orthorhombic Al<sub>2</sub>Ca<sub>2</sub>S<sub>7</sub>Si in Cmcm by ML-DFT (r2SCAN) => electron polaron binding 79 meV
La4Pr2Mg3Zn3O15 in R-3 by ML-DFT (r2SCAN) => electron polaron binding 232 meV